Values estimated by a neural network (not first-principles results).

Na3Cd2PtO6 [C2/m, No. 12]
functional: ML-DFT-r2SCAN
average elastic wave velocity v_m: 2.96 km/s

Zr3FeAs4P2Pd6 [Pm]
functional: ML-DFT-r2SCAN
average elastic wave velocity v_m: 2.82 km/s

HfMg2Pd4Sb4 [I-42m, No. 121]
functional: ML-DFT-r2SCAN
average elastic wave velocity v_m: 2.32 km/s

NbNiRh [Amm2]
functional: ML-DFT-r2SCAN
average elastic wave velocity v_m: 2.99 km/s

Sr6Ag(HfAs2)2As3 [P21212, No. 18]
functional: ML-DFT-r2SCAN
average elastic wave velocity v_m: 2.39 km/s

SrMg2Al [R-3m, No. 166]
functional: ML-DFT-r2SCAN
average elastic wave velocity v_m: 3.43 km/s

FeCoRhZn2 [I-4m2, No. 119]
functional: ML-DFT-r2SCAN
average elastic wave velocity v_m: 2.93 km/s

Y6CdSn2S14 [P-1, No. 2]
functional: ML-DFT-r2SCAN
average elastic wave velocity v_m: 2.85 km/s

Rb3(B12H12)I [R-3m, No. 166]
functional: ML-DFT-r2SCAN
average elastic wave velocity v_m: 2.22 km/s

FeNi2Sb6 [P-31m, No. 162]
functional: ML-DFT-r2SCAN
average elastic wave velocity v_m: 2.95 km/s

Ca7La5 [C2/m, No. 12]
functional: ML-DFT-r2SCAN
average elastic wave velocity v_m: 2.09 km/s

Ba3SrTe2S2 [R-3m, No. 166]
functional: ML-r²SCAN+rVV10
average elastic wave velocity v_m: 2.50 km/s